# Surrogate-model predictions (not calculations)

Q: What does ML-DFT (r2SCAN) give for K<sub>2</sub>RbAlH<sub>6</sub> (space group Pc)?
A: The m<sub>e</sub>* is 0.58 m0.